According to ML-r²SCAN, monoclinic Ca$_2$LaTaO$_6$ (space group Pc) has an electron polaron mass of 4.3 m_e.
According to ML-r²SCAN, orthorhombic MgTb$_2$CuO$_5$ (space group Pnma) has an electron polaron mass of 5.5 m_e.
According to ML-r²SCAN, monoclinic GaGe$_3$C$_3$As (space group Pm) has an electron polaron mass of 0.258 m_e.
At the ML-r²SCAN level, hexagonal Li$_3$GaO$_3$ (space group P6$_3$/m) shows an electron polaron mass of 0.72 m_e.
At the ML-r2SCAN+rVV10 and r2SCAN level, Sr4TeSe2S (space group Imma) shows an electron polaron mass of 0.57 m_e.
According to ML-r2SCAN+rVV10 and r2SCAN, rhombohedral Al$_3$In$_4$GaAs$_4$P$_4$ (space group R3m) has an electron polaron mass of 0.100 m_e.
According to ML-r²SCAN, tetragonal CuZn$_2$InSe$_4$ (space group I$\bar{4}$2m) has an electron polaron mass of 0.090 m_e.
According to ML-r²SCAN, La2HfSe5 (space group Pnma) has an electron polaron mass of 0.90 m_e.
At the ML-r²SCAN level, monoclinic BaSrCa$_2$O$_4$ (space group C2/c) shows an electron polaron mass of 1.20 m_e.
According to ML-r²SCAN, orthorhombic KBi(SO$_4$)Cl$_2$ (space group P2$_1$2$_1$2$_1$) has an electron polaron mass of 8.0 m_e.
According to ML-r2SCAN+rVV10 and r2SCAN, BaCu2SnSe4 (space group P3121) has an electron polaron mass of 0.110 m_e.
According to ML-r2SCAN+rVV10 and r2SCAN, Cs4GeS4 (space group P-421c) has an electron polaron mass of 1.09 m_e.